Machine-learning estimates, not calculations

surrogate hybrid DFT (HSE06) predicts that a vacancy on the C sublattice neighboring a Cl-on-Si substitution (V(C)–Cl(Si)) in 4H-CSi has a pair binding energy ((Cl(Si)–V(C))^-2 from Cl(Si)^-1 + V(C)^-1, > 0 is attractive) of 3.62 eV.
ML-estimated hybrid DFT (HSE06) gives Ba on Hf's site next to interstitial Co in monoclinic HfO2 in P21/c a pair binding energy (neutral pair from neutral constituents, > 0 is attractive) of 5.07 eV.